Output of a DFT surrogate for real and hypothetical materials

Calculations on ZnCrTi(PO4)3 in R3c, #161 with ML-r²SCAN+U yield a m_e* of 21.7 m₀. Calculations on InCrSe3 in P2_1/m, #11 with ML-r²SCAN+rVV10 yield a m_e* of 0.99 m₀. Calculations on KSmHP3O10 in P-1, #2 with ML-HSE06 with spin-orbit coupling where it matters, over all directions yield a m_e* of 0.54 m₀. Calculations on MnFePdClO9 in P1, #1 with ML-r²SCAN+U yield a m_e* of 5.6 m₀. Calculations on Li4CrTaO6 in C2, #5 with ML-r²SCAN+U yield a m_e* of 2.72 m₀. With ML-r²SCAN+rVV10, we obtain for C2H6CsF2Ga in C2/c, #15 a m_e* of 0.64 m₀. Calculations on Ti3Pt4Bi2Sb2 in I-42m with ML-r²SCAN yield a m_e* of 0.70 m₀. With ML-r²SCAN, we obtain for In2NbO5 in P2/c, #13 a m_e* of 1.46 m₀. With ML-r²SCAN, we obtain for GdInS3 in Pna2_1, #33 a m_e* of 2.07 m₀. Calculations on Rb6CaBr8 in R-3, #148 with ML-r²SCAN+rVV10 yield a m_e* of 0.41 m₀. With ML-r²SCAN+rVV10, we obtain for LaP3O8 in R32, #155 a m_e* of 23.2 m₀. Calculations on Rb2CaFe(CN)6 in P2_1/c, #14 with ML-r²SCAN yield a m_e* of 14.5 m₀.